# Properties predicted by machine learning (not simulated directly)

Within ML-r2SCAN meta-GGA, CeCuGa [P-6m2, #187] is found to have a DOS(E_F) of 0.9 per eV per atom.

C10F8CuN2O6V2 [P-1] was studied in ML-r2SCAN+rVV10 shifted to the HSE06 gap, where its direct absorption edge (α = 1 μm⁻¹) equals 3.4 eV.

Within ML-r2SCAN meta-GGA, Nb3Rh8Pd5 [C2/m] is found to have a ρ of 12 g/cm³.

Within ML-r2SCAN+U, Fe2Re3NiF18 [R-3, #148] is found to have a m_e* (∥ ab) of 15 m₀.

Within ML-r2SCAN meta-GGA, Ca2Zn4Al3 [Cmce, #64] is found to have an Im ε_inter at ħω = 0.75 eV of 67.

Within ML-r2SCAN meta-GGA, Na2ScAlIr8S16 [C2/m] is found to have an energy change from FM to the most stable non-FM ordering of -2 meV per magnetic atom.

A (10-10) slab of Mg3Mn [P63/mmc, #194] was studied in ML-r2SCAN meta-GGA, where its average surface stress (f_xx + f_yy)/2 (positive in tension) equals 0.7 N/m.

CaPd4AsP2 [P4/mmm, #123] was studied in ML-r2SCAN meta-GGA, where its spectral extent of optical hyperbolicity equals 0.00 eV.